Calculated results with some random noise added

Ga on the Si sublattice and the C-on-Si substitution on neighbouring sites in SiGe, ordered as zinc blende (the real alloy is random) was studied in approximate HSE06 (remark: C_Si–Ga_Si(-1) can rearrange into a lower defect; C_Si(0) can rearrange into a lower defect), where its reaction energy gain for C_Si(0) + Ga_Si(-1) → C_Si–Ga_Si(-1) equals -0.13 eV.
The -1 state of Br interstitial in Hf0.5Zr0.5O2 in hafnia's polar orthorhombic form, with Hf and Zr in alternate (001) planes was studied in approximate r2SCAN (remark: In r2SCAN a form with the displaced host atom further from the guest, or the host further rearranged, lies up to 0.6 eV below the lowest compact form), where its kinetic barrier to long-range diffusion (along [1 0 0]) equals 1.07 eV.
Mn on Ga's site next to a vacancy of Ga in wurtzite GaN (P63mc) was studied in approximate HSE06, where its binding energy (positive if they attract) (Mn_Ga(+1) + v_Ga(+1) → Mn_Ga–v_Ga(+2)) equals 1.27 eV.
The As_Ga-H_i complex in zinc-blende GaAs was studied in approximate HSE06, where its reaction energy gain for As_Ga(0) + H_i(+1) → As_Ga–H_i(+1) equals 1.42 eV.
A complex of Zn at a site normally held by Ga and the S-on-O substitution at nearest-neighbour separation in β-Ga2O3 was studied in approximate HSE06 (remark: S_O–Zn_Ga(+5) can rearrange into a lower defect; S_O–Zn_Ga(+5) has rearranged away from the named sites; S_O–Zn_Ga(+5) may not be converged; the host may rearrange around S_O–Zn_Ga(+5); S_O(+4) may not be converged; the host may rearrange around S_O(+4)), where its binding energy (attraction positive) for S_O(+4) + Zn_Ga(+1) → S_O–Zn_Ga(+5) equals 3.19 eV.
Within approximate HSE06, the nearest-neighbour pair of an interstitial H atom and substitutional Bi on the Si site in silicon (remark: at or just beyond a band edge in HSE06) is found to have a transition level below conduction band (+2/0) of 1.24 eV.
Within approximate r2SCAN, N(i), q = -3 in LiTaO3 (R3c) (rhombohedral) is found to have a rate-limiting migration barrier (in all three dimensions) of 1.42 eV.
Within approximate HSE06, a nearest-neighbor pair of a Na atom occupying a Mg site and substitutional Li on the Mg sublattice in rock-salt MgO is found to have an energy of the -1/-2 transition above the valence band top of 1.17 eV.
Within approximate HSE06, F atom at an interstitial site in the -1 charge state in BeO (P63mc) (wurtzite) is found to have a diffusion barrier (within the (0 0 1) plane) of 0.85 eV.
A nearest-neighbor pair of Sn in place of one In atom and a F atom occupying an O site in InGaZnO4 (P2/m) (an ordered alloy) was studied in approximate HSE06, where its binding energy (positive if they attract) (Fermi level at the valence band's top) equals -0.34 eV.
Vanadium migration by the interstitial mechanism in GeO2 (P42/mnm) (rutile, charge +2, unpaired electrons: 3) was studied in approximate r2SCAN meta-GGA, where its migration energy along [0 0 1] equals 2.16 eV.
An empty P lattice site with a single Zn atom replacing Ga as its nearest neighbour in zinc-blende GaP was studied in approximate HSE06 (remark: v_P can rearrange into a lower defect), where its binding energy associated with Zn_Ga(-1) + v_P(0) → Zn_Ga–v_P(-1) equals 0.6 eV.